According to ML-DFT (r2SCAN), the MgTiN2 (0 1 0) surface [Pna2_1] (from the bulk band edges) has an ionization energy of 4.70 eV.
According to ML-hybrid DFT (HSE06), the (10-1) surface of NaY2Si2Br2F11 [P21/m] (from the bulk band edges) has an ionization energy of 6.70 eV.
At the ML-hybrid DFT (HSE06) level, the (100) surface of Rb2PuS3 [C2/m] (from the bulk band edges) shows an ionization energy of 4.16 eV.
At the ML-hybrid DFT (HSE06) level, the Pa9NbO25 (1 0 0) surface [I-4] (from the bulk band edges) shows an ionization energy of 7.13 eV.
At the ML-hybrid DFT (HSE06) level, the (103) surface of ErPS [Pnma] (from the bulk band edges) (remark: 4f levels left out) shows an ionization energy of 4.95 eV.
According to ML-DFT (r2SCAN), the aluminum antimonate (0 1 0) surface [P2/c] (from the bulk band edges) has an ionization energy of 8.19 eV.
At the ML-hybrid DFT (HSE06) level, the C7H6FNO (1 1 0) surface [P2_1/c] (from the bulk band edges) shows an ionization energy of 6.42 eV.
At the ML-hybrid DFT (HSE06) level, the Ca2SnS4 (0 1 0) surface [Fdd2] (from the bulk band edges) shows an ionization energy of 6.44 eV.
According to ML-DFT (r2SCAN), the ordered Na2Al0.75In0.25IO6 (22-43) surface [R3] (from the bulk band edges) has an ionization energy of 6.41 eV.
According to ML-DFT (r2SCAN), the LaY2Ag3F12 (11-21) surface [P-6] (from the bulk band edges) has an ionization energy of 6.49 eV.
According to ML-hybrid DFT (HSE06), the platinum diantimonide (1 1 0) surface [Pa-3] (from the bulk band edges) has an ionization energy of 4.83 eV.
According to ML-hybrid DFT (HSE06), the SMoO6 (0 1 0) surface [Amm2] (from the bulk band edges) has an ionization energy of 9.63 eV.
According to ML-hybrid DFT (HSE06), the TmNiSb (3 1 0) surface [F-43m] (from the bulk band edges) (remark: 4f levels left out) has an ionization energy of 3.69 eV.
According to ML-hybrid DFT (HSE06), the TlUCl4 (1 1 -1) surface [C2/c] (from the bulk band edges) has an ionization energy of 4.88 eV.
According to ML-hybrid DFT (HSE06), the (010) surface of U3O8 [Cmcm] (from the bulk band edges) has an ionization energy of 6.95 eV.
At the ML-hybrid DFT (HSE06) level, the Ge2S4F (1 0 -1) surface [C2] (from the bulk band edges) shows an ionization energy of 7.36 eV.
At the ML-hybrid DFT (HSE06) level, the Sr2ScGaS5 (1 1 0) surface [Cmc2_1] (from the bulk band edges) shows an ionization energy of 6.45 eV.
At the ML-r2SCAN+rVV10 level, the AgIn3P2Te2 (1 1 4) surface [P-4m2] (from the bulk band edges) shows an ionization energy of 4.97 eV.
According to ML-hybrid DFT (HSE06), the Rb4UO5 (3 1 0) surface [I4/m] (from the bulk band edges) has an ionization energy of 4.33 eV.
At the ML-hybrid DFT (HSE06) level, the (101) surface of K2TiF6 [P42/mnm] (from the bulk band edges) shows an ionization energy of 9.45 eV.
At the ML-DFT (r2SCAN) level, the sodium chloride (0001) surface [P6_3/mmc] (from the bulk band edges) shows an ionization energy of 7.49 eV.
According to ML-hybrid DFT (HSE06), the K3Be2F7 (1 0 1) surface [I4/mmm] (from the bulk band edges) has an ionization energy of 8.70 eV.
At the ML-r2SCAN+rVV10 level, the Hg2SnSe2Cl2 (1 0 0) surface [P2_1/c] (from the bulk band edges) shows an ionization energy of 5.81 eV.
At the ML-r2SCAN+U level, the SrLa2CoO6 (1 2 0) surface [Pna2_1] (from the bulk band edges) shows an ionization energy of 5.14 eV.